Calculated results with some random noise added

monoclinic ZrO2, substitutional germanium on the zirconium sublattice paired with substitutional lanthanum on the zirconium sublattice / approximate HSE06 (remark: the host may rearrange around Ge_Zr–La_Zr(+1)) / ε(+2/+1) referenced to the valence band edge 0.42 eV